1L-GaS in contact with Pb(100) | ML-r²SCAN+rVV10 with HSE06 band edges (remark: this method failed a lab check) | Schottky barrier height for electrons 0.48 eV
1L-SnS₂ in contact with CuZn(110) | ML-r²SCAN+rVV10 with HSE06 band edges (remark: this method failed a lab check) | Schottky barrier height for electrons 0.66 eV
monolayer WSi2N4 on IrTe2 | ML-r²SCAN+rVV10 with HSE06 band edges (remark: this method failed a lab check) | Schottky barrier height for electrons 1.99 eV
1L-MoSi₂N₄ in contact with Ni(111) | ML-r²SCAN+rVV10 with HSE06 band edges (remark: this method failed a lab check) | Schottky barrier height for electrons 0.23 eV
monolayer PdSe2 on NiSi2(110) | ML-r²SCAN+rVV10 with HSE06 band edges (remark: this method failed a lab check) | Schottky barrier height for electrons 0.96 eV
1L-GaTe in contact with Ca₂N | ML-r²SCAN+rVV10 with HSE06 band edges (remark: this method failed a lab check) | Schottky barrier height for electrons 0.48 eV
1L-PdSe₂ in contact with TiSe₂ | ML-r²SCAN+rVV10 with HSE06 band edges (remark: this method failed a lab check) | Schottky barrier height for electrons 1.61 eV
1L-MoS₂ in contact with Co(0001) | ML-r²SCAN+rVV10 with HSE06 band edges (remark: this method failed a lab check) | Schottky barrier height for electrons 0.68 eV
1L-WSSe (S side down) in contact with Cu(111) | ML-r²SCAN+rVV10 with HSE06 band edges (remark: this method failed a lab check) | Schottky barrier height for electrons 0.43 eV
1L-Sb₂Te₃ in contact with AuIn₂(111) | ML-r²SCAN+rVV10 with HSE06 band edges (remark: this method failed a lab check) | Schottky barrier height for electrons -0.23 eV
1L-SnO in contact with Al(110) | ML-r²SCAN+rVV10 with HSE06 band edges (remark: this method failed a lab check) | Schottky barrier height for electrons 1.63 eV
1L-HfSe₂ in contact with TiS₂ | ML-r²SCAN+rVV10 with HSE06 band edges (remark: this method failed a lab check) | Schottky barrier height for electrons 1.03 eV
1L-WSSe (S side down) in contact with PtTe | ML-r²SCAN+rVV10 with HSE06 band edges (remark: this method failed a lab check) | Schottky barrier height for electrons 0.82 eV
monolayer WS2 on NbS2 | ML-r²SCAN+rVV10 with HSE06 band edges (remark: this method failed a lab check) | Schottky barrier height for electrons 1.98 eV
1L-BiOBr in contact with Al(110) | ML-r²SCAN+rVV10 with HSE06 band edges (remark: this method failed a lab check) | Schottky barrier height for electrons -0.51 eV
1L-GaTe in contact with NiAl(110) | ML-r²SCAN+rVV10 with HSE06 band edges (remark: this method failed a lab check) | Schottky barrier height for electrons 0.57 eV
1L-WSi₂N₄ in contact with Td-MoTe₂ | ML-r²SCAN+rVV10 with HSE06 band edges (remark: this method failed a lab check) | Schottky barrier height for electrons 1.68 eV
1L-ZrNCl in contact with WSi₂(110) | ML-r²SCAN+rVV10 with HSE06 band edges (remark: this method failed a lab check) | Schottky barrier height for electrons 0.14 eV
1L-MoSSe (Se side down) in contact with Nb(110) | ML-r²SCAN+rVV10 with HSE06 band edges (remark: this method failed a lab check) | Schottky barrier height for electrons 0.88 eV
1L-MoS₂ in contact with ZrSiS | ML-r²SCAN+rVV10 with HSE06 band edges (remark: this method failed a lab check) | Schottky barrier height for electrons 0.74 eV
1L-InSe in contact with Ni(111) | ML-r²SCAN+rVV10 with HSE06 band edges (remark: this method failed a lab check) | Schottky barrier height for electrons 0.35 eV
monolayer BiOI on CoSi2(111) | ML-r²SCAN+rVV10 with HSE06 band edges (remark: this method failed a lab check) | Schottky barrier height for electrons 0.06 eV
monolayer ZrNCl on RhTe2 | ML-r²SCAN+rVV10 with HSE06 band edges (remark: this method failed a lab check) | Schottky barrier height for electrons 0.50 eV
monolayer GaS on Pt(111) | ML-r²SCAN+rVV10 with HSE06 band edges (remark: this method failed a lab check) | Schottky barrier height for electrons 1.12 eV